These notes report only estimates from a machine-learned model of what the named methods would give, not calculations or measurements. Some random noise has been added.

ML-estimated r2SCAN predicts the best-site segregation energy for interstitial Fe at the amorphous HfTiO4/Si(001) interface (remark: an idealized interface; a learned potential made the glass) to be -0.1 eV.
System: one Ni atom in place of a host C atom directly beside the Au_i defect in diamond; functional: ML-estimated HSE06; neutral-pair binding energy: 4.2 eV.
System: an interstitial Cr atom at the interface between Er5Si3 (Mn5Si3 type) and Si(111) (remark: an idealized interface); functional: ML-estimated r2SCAN; interfacial segregation energy: -2.4 eV.
When Cr(110) on rutile-type TiO2(100) with 0.42 ML of C where the two meet (remark: not checked against measurements) is treated with ML-estimated r2SCAN, the relaxed film-substrate work of separation is 1.3 J/m².
Entry for the 1NN complex of the Ga_Ce substitutional defect with Te on the O sublattice in fluorite CeO2: ML-estimated HSE06 defect-pair binding energy (all species neutral, positive for attraction) = about 4.2 eV.
This section concerns Sn(100) on rock salt-type LiF(001) with 0.62 ML of H between them (remark: this method failed a lab check: a work of adhesion's change between two substrates), whose relaxed film-substrate work of separation in ML-estimated r2SCAN+rVV10 is 0.3 J/m².
As for Bi(0001) on Sc-ended ScB2(0001) (aluminium diboride structure) with 2.00 ML of N between them (remark: this method has passed no lab check, and failed one on pairs that react), the relaxed work of separation (cost per unit area of detaching the film, with the impurity on the more favourable face) with ML-estimated r2SCAN+rVV10 comes out at 0.5 J/m².
The ML-estimated HSE06 functional places the defect-pair binding energy (all species neutral, positive for attraction) for Se on the Te sublattice next to the Br-on-Te substitution in zinc-blende ZnTe at about 0.7 eV.
Evaluating the pair binding strength (energy by which the neutral pair lies below its separate neutral constituents) for one N atom in place of a host As atom immediately neighbouring Pt at an interstitial site in InGaAs2 with ML-estimated HSE06 gives 0.79 eV.
Based on ML-estimated HSE06, the pair binding strength (energy by which the neutral pair lies below its separate neutral constituents) for one Mg atom in place of a host Ge atom and interstitial Fe on neighbouring sites in SiGe (F-43m) is estimated at about 2.20 eV.
